Estimated by a model fitted to DFT

compound  functional  remark  work of separation [J/m^2]
CrB-type TaB (010)/cubic GaN (100)  ML-predicted r2SCAN+rVV10  this method failed a lab check: work of separation  5.75
Fd-3m LaRh2(110) on P6/mmm TaB2(10-11)  ML-predicted r2SCAN+rVV10  -  3.3
orthorhombic Zr₃AlN (001)/rhombohedral Bi (0001)  ML-predicted r2SCAN+rVV10  -  1.59
tetragonal Zr₃Te (110)/NaCl-type TbAs (100)  ML-predicted r2SCAN+rVV10  -  2.53
face-centered cubic Rh (111)/orthorhombic Mo₂C (101)  ML-predicted r2SCAN+rVV10  -  4.62
A15 Nb₃Au (100)/hexagonal HfB₂ (112̄0)  ML-predicted r2SCAN+rVV10  -  4.99
L12 PaIr₃ (111)/hexagonal Pd₂Ge (112̄1)  ML-predicted r2SCAN+rVV10  -  3.42
P6/mmm BaAg5(10-10) on Pm-3m CuAu3(100)  ML-predicted r2SCAN+rVV10  -  2.14